# Machine-learning estimates for real and hypothetical materials (not simulated directly)

When Ta5ReMn4 (Pm) is calculated with ML-r2SCAN, the ħω_p (intraband, unscreened) is 4.00 eV.